Approximate values from a learned model (not first-principles results)

Compound	Method	Remark	Electron barrier height [eV]
CaWO₄(001) (I4₁/a) contacted by Nb(110) (Im3̄m), lattice match 2	ML-r²SCAN+rVV10 with HSE06 band edges	this method failed a lab check	0.88
SrAgP(101̄0) (P6₃/mmc) contacted by MnAl(001) (P4/mmm), lattice match 2	ML-r²SCAN+rVV10 with HSE06 band edges	this method failed a lab check	0.98
P63/mmc WB2(0001) on Cmcm SnSe(010)	ML-r²SCAN+rVV10 with HSE06 band edges	this method failed a lab check	-0.08
SrGeTeO₆(0001) (P312) contacted by ScAs(100) (Fm3̄m)	ML-r²SCAN+rVV10 with HSE06 band edges	this method failed a lab check	3.11
Bi₂O₂Se(112) (I4/mmm) contacted by NiB(110) (Cmcm)	ML-r²SCAN+rVV10 with HSE06 band edges	this method failed a lab check	-0.39
Fm-3m LaMg3(110) on F-43m SiGe(110)	ML-r²SCAN+rVV10 with HSE06 band edges	this method failed a lab check	0.63
Im-3m W(110) on Fm-3m Xe(111)	ML-r²SCAN+rVV10 with HSE06 band edges	this method failed a lab check	3.43
NaInS₂(101̄4) (R3̄m) contacted by TaN(100) (Fm3̄m)	ML-r²SCAN+rVV10 with HSE06 band edges	this method failed a lab check	0.13